Surrogate-model predictions

Crystal	Functional	Remark	Work of separation [J/m²]
Lu2O3(100) (Ia-3)/MgTe2(100) (Pa-3) interface	ML-estimated r2SCAN+rVV10	-	1.2
Cmcm Sr3Sn2O7(100) on F-43m VFeSb(100)	ML-estimated r2SCAN+rVV10	-	1.6
TaNi3(010) (Pmmn)/BaSnO3(110) (Pm-3m) interface	ML-estimated r2SCAN+rVV10	this method failed a lab check: work of separation	3
Pm-3m VTc(111) on Pm-3m YbHg(111)	ML-estimated r2SCAN+rVV10	-	2.7
Li(110) (Im-3m)/Zr3Te(101) (I-4) interface	ML-estimated r2SCAN+rVV10	-	1.5
V3B2(110) (P4/mbm)/IrGe4(0001) (P3121) interface	ML-estimated r2SCAN+rVV10	-	4.3
C2/m CoGe(110) on Fm-3m Fe3Al(100)	ML-estimated r2SCAN+rVV10	-	4
I4/mcm W2B(101) on P63mc BeO(11-20)	ML-estimated r2SCAN+rVV10	this method failed a lab check: work of separation	1.1
SrPd2(111) (Fd-3m)/PbI2(0001) (P63mc) interface	ML-estimated r2SCAN+rVV10	this method failed a lab check: work of separation	0.8
Cmcm BaZnOS(001) on C2/c ZrMo2O8(20-1)	ML-estimated r2SCAN+rVV10	-	0.8
NiB(110) (Cmcm)/Mg(10-11) (P63/mmc) interface	ML-estimated r2SCAN+rVV10	-	3
Co2AlSi2(11-20) (P-3m1)/SrO(100) (Fm-3m) interface	ML-estimated r2SCAN+rVV10	this method failed a lab check: work of separation	1
HfTe2(0001) (P-3m1)/SnS(100) (Pnma) interface	ML-estimated r2SCAN+rVV10	this method failed a lab check: work of separation	0.3
TiGe2(010) (Fddd)/Au(111) (Fm-3m) interface	ML-estimated r2SCAN+rVV10	-	2.4
C(0001) (P63/mmc)/SrO(100) (Fm-3m) interface	ML-estimated r2SCAN+rVV10	this method failed a lab check: work of separation	0.4
YH2(110) (Fm-3m)/Na3Sb(0001) (P63/mmc) interface	ML-estimated r2SCAN+rVV10	this method failed a lab check: work of separation	0.8
KCl(100) (Fm-3m)/MgH2(110) (P42/mnm) interface	ML-estimated r2SCAN+rVV10	-	0.3